Task: estimate the ML-DFT-r2SCAN result for triclinic MnCaF₄ (space group P-1).
Answer: high-frequency relative permittivity 2.3

Q: What does ML-r²SCAN+U and HSE06 give for orthorhombic Cr₃ZnCaP₂O₁₂ (space group Pnma)?
A: The high-frequency relative permittivity is 3.5.

Task: estimate the ML-r²SCAN and r²SCAN+rVV10 result for monoclinic AlInTe₃ (space group Cc).
Answer: high-frequency relative permittivity 8

Task: estimate the ML-DFT-r2SCAN result for monoclinic KRbSiO₃ (space group C2/c).
Answer: high-frequency relative permittivity 2.5

Q: What does ML-DFT-HSE06 give for orthorhombic CuBrO₄H (space group Pnma)?
A: The high-frequency relative permittivity is 3.4.

Task: estimate the ML-DFT-r2SCAN result for monoclinic NbTiLuO₆ (space group P2₁/c).
Answer: ε_∞ (r2SCAN) 5.1

Task: estimate the ML-DFT-HSE06 result for monoclinic Ba₂GeTeO₆ (space group C2).
Answer: high-frequency relative permittivity 3.6

Task: estimate the ML-DFT-r2SCAN result for Ba2MgSi2O7 (space group P-3).
Answer: high-frequency relative permittivity 3.0

Task: estimate the ML-DFT-HSE06 result for monoclinic VCu₃O₆ (space group C2/c).
Answer: high-frequency relative permittivity 5.7

Task: estimate the ML-DFT-HSE06 result for double perovskite NbDyBa₂O₆.
Answer: high-frequency relative permittivity 4.2

Task: estimate the ML-r²SCANh result for K2Mo3O10 (space group C2/c).
Answer: high-frequency relative permittivity 3.0

Task: estimate the ML-HSE06, on the structure from r²SCAN+U result for tetragonal SnCuCo₂Nb₂O₁₀ (space group P-42₁m).
Answer: high-frequency relative permittivity 4.9

Task: estimate the ML-DFT-HSE06 result for trigonal Ta₂CaSr₃O₉ (space group P-3m1).
Answer: high-frequency relative permittivity 3.8

Task: estimate the ML-DFT-HSE06 result for triclinic Ga₂Zn₆Ta₆Sc₅N₂₁ (space group P-1).
Answer: high-frequency relative permittivity 7.0

Task: estimate the ML-DFT-HSE06 result for triclinic Bi₂Ba₃O₆ (space group P-1).
Answer: high-frequency relative permittivity 3.8

Q: What does ML-DFT-HSE06 give for monoclinic Fe₂CrO₇ (space group P2₁)?
A: The high-frequency relative permittivity is 6.7.

Q: What does ML-DFT-r2SCAN give for rhombohedral Lu₄Sr₃O₉ (space group R32)?
A: The high-frequency relative permittivity is 3.8.

Task: estimate the ML-r²SCANh result for monoclinic HfCu₂O₃ (space group C2/c).
Answer: high-frequency relative permittivity 4.9

Q: What does ML-DFT-HSE06 give for monoclinic B₂S₃ (space group P2₁/c)?
A: The high-frequency relative permittivity is 4.3.

Task: estimate the ML-DFT-r2SCAN result for orthorhombic MoZnCa₂N₄ (space group Pmn2₁).
Answer: high-frequency relative permittivity 5.7

Q: What does ML-DFT-r2SCAN give for monoclinic Ga₁₀MgCa₄C₁₀ (space group C2/m)?
A: The ε_∞ (r2SCAN) is 9.

Task: estimate the ML-DFT-r2SCAN result for monoclinic MgBaNa₂I₆ (space group Pc).
Answer: high-frequency relative permittivity 3.6

Q: What does ML-r²SCAN+rVV10 and HSE06 give for orthorhombic MnBa₂Se₃ (space group Pnma)?
A: The high-frequency relative permittivity is 5.3.

Task: estimate the ML-DFT-HSE06 result for tetragonal NpCl₄ (space group I4₁/amd).
Answer: high-frequency relative permittivity 3.9

Task: estimate the ML-DFT-r2SCAN result for tetragonal ZrCrCuS₄ (space group P4₁22).
Answer: ε_∞ (r2SCAN) 12

Task: estimate the ML-DFT-HSE06 result for orthorhombic K₂O₂ (space group Immm).
Answer: high-frequency relative permittivity 2.3

Q: What does ML-DFT-r2SCAN give for orthorhombic InNaK₂As₂ (space group Ibam)?
A: The ε_∞ (r2SCAN) is 6.7.

Q: What does ML-DFT-HSE06 give for MgBaO2 (space group R-3m)?
A: The high-frequency relative permittivity is 3.6.

Task: estimate the ML-r²SCAN+U and HSE06 result for orthorhombic Cr₃BO₆ (space group Pnma).
Answer: high-frequency relative permittivity 4.5

Task: estimate the ML-DFT-HSE06 result for trigonal Al₂Ca₂O₅ (space group P-3m1).
Answer: high-frequency relative permittivity 2.9

Q: What does ML-DFT-r2SCAN give for monoclinic AuCuF₆ (space group P2₁/c)?
A: The high-frequency relative permittivity is 10.

Task: estimate the ML-DFT-r2SCAN result for orthorhombic SrGaO₄B (space group Ccc2).
Answer: high-frequency relative permittivity 2.8